Machine-learning estimates, not calculations

Task: estimate the ML-estimated r2SCAN+rVV10 result for the ε-TaN-structured TaN(10−11)–Tl(0001) interface (remark: this method has passed no lab check, and failed one on pairs that react).
Answer: work of separation 1.39 J/m²

Q: What does ML-estimated r2SCAN+rVV10 give for a film of Hf2N2S(0001) on Rb2Te(111)?
A: The work of separation is 0.27 J/m².

Task: estimate the ML-estimated r2SCAN+rVV10 result for a film of Co2Al9(001) on BaO2(001) (remark: this method failed a lab check: work of separation).
Answer: work of separation 4.33 J/m²

Task: estimate the ML-estimated r2SCAN+rVV10 result for the PtSi(210)–Ta(110) interface (remark: this method has passed no lab check, and failed one on pairs that react).
Answer: work of separation 3.78 J/m²

Q: What does ML-estimated r2SCAN+rVV10 give for P4/mbm Mo3B2(201) on Pm-3m CoGa(110)?
A: The work of separation is 3.79 J/m².

Task: estimate the ML-estimated r2SCAN+rVV10 result for Fd-3m HfMo2(100) on P-3m1 Ti2O(0001).
Answer: work of separation 4.74 J/m²

Q: What does ML-estimated r2SCAN+rVV10 give for a film of Mo5Ge3(100) on Sc3InN(100)?
A: The work of separation is 2.44 J/m².

Q: What does ML-estimated r2SCAN+rVV10 give for P21/m HfTe3(001) on Cmcm CaTi2O4(010)?
A: The work of separation is 1.36 J/m².